At the ML-r2SCAN level, Y₂MnNiGe₂Au₅ (I4mm, no. 107) shows an elastic constant C11 of 151 GPa.